Machine-learning estimates, not calculations

{"compound": "hexagonal HfB₂(0001) with a hexagonal Zr₅Al₃C(10-10) overlayer", "method": "ML-estimated r2SCAN+rVV10", "work of separation [J/m2]": 5.15}
{"compound": "monoclinic LaTaO₄(001) with a tetragonal ThCl₄(100) overlayer", "method": "ML-estimated r2SCAN+rVV10", "work of separation [J/m2]": 0.29}
{"compound": "hexagonal Be(10-10) with a cubic Pd(100) overlayer", "method": "ML-estimated r2SCAN+rVV10", "work of separation [J/m2]": 4.74}
{"compound": "Pnnm RuSb2(010) on P-4m2 HgCdTe2(112) [zincblende (110)]", "method": "ML-estimated r2SCAN+rVV10", "work of separation [J/m2]": 0.63}
{"compound": "cubic MgAl₂O₄(110) with a cubic CoAl(110) overlayer", "method": "ML-estimated r2SCAN+rVV10", "remark": "this method failed a lab check: work of separation", "work of separation [J/m2]": 1.37}
{"compound": "cubic Pd(100) with a hexagonal YGa₂(10-11) overlayer", "method": "ML-estimated r2SCAN+rVV10", "work of separation [J/m2]": 4}
{"compound": "hexagonal TaGe₂(10-11) with a tetragonal Mn₂Au(110) overlayer", "method": "ML-estimated r2SCAN+rVV10", "work of separation [J/m2]": 2.45}
{"compound": "orthorhombic NiSi(001) with a monoclinic NbAs₂(20-1) overlayer", "method": "ML-estimated r2SCAN+rVV10", "work of separation [J/m2]": 2.25}